Estimates, from a fitted model

# ML-estimated highest optical mode frequency [cm-1]; ML-estimated coefficient of thermal expansion [10⁻⁶/K]; ML-estimated elastic modulus E [GPa]
Fe8Se9S2: 353, 22.6, 46.5
CsCr5Se8 (cesium chromium selenide): 297, 13.5, 75
RbPdC2 (rubidium palladium carbide): 2178, 18.9, 39.2
Fe0.3In1.7O3: 661, 8.7, 181
AuI3 (gold triiodide): 183, 35.3, 18.5
Ba3CTa2O9 (space group P-3m1): 1197, 11.8, 141
GeIN: 918, 13.7, 50
Mn3Ge2Te6: 270, 12.5, 36.4
Mg2As1.24P0.76O7: 1176, 6.9, 149
Sr6Lu2Te3S18: 399, 16.0, 54
SrCa2Pt2O6F2: 711, 11.5, 119
Zr4GaN3 (zirconium gallium nitride): 534, 8.6, 275
Eu3MoCl3O6: 720, 12.6, 100
NaLiWS4 (sodium lithium tungsten sulfide): 510, 26.7, 21.9
GdSiTe3 (space group R-3): 455, 12.6, 39.1
CsBi2Br7 (cesium bismuth bromide): 184, 32.0, 15.4
HoZnSN: 532, 9.5, 145
SrFeBr (strontium iron bromide): 239, 24.2, 35.6
NdTmO3 (neodymium thulium oxide): 615, 9.0, 191
Sn0.25Pb0.75Br2 (tin lead bromide) (space group Fm-3m): 158, 29.6, 19.9
CeB6.1Cd0.1 (space group Pm-3m): 1249, 6.0, 279
EuB2BrO4: 1355, 9.7, 95
SnMoO4 (tin molybdenum oxide): 772, 5.1, 233
VSnAgO4: 745, 7.6, 129